Q: What does ML-r2SCAN+U and HSE06 give for monoclinic NaSnO₅P (space group #14)?
A: The total (electronic + ionic) dielectric constant is 8.

Task: estimate the ML-r2SCAN result for triclinic PdTiZrY₂O₈ (space group #1).
Answer: total (electronic + ionic) dielectric constant 26

Task: estimate the ML-r2SCAN and r2SCAN+rVV10 result for orthorhombic ZnH₁₀C₁₄N₆O₄ (space group #19).
Answer: total (electronic + ionic) dielectric constant 4.0

Task: estimate the ML-r2SCAN result for monoclinic MgCaSrGe₂O₇ (space group #4).
Answer: total (electronic + ionic) dielectric constant 10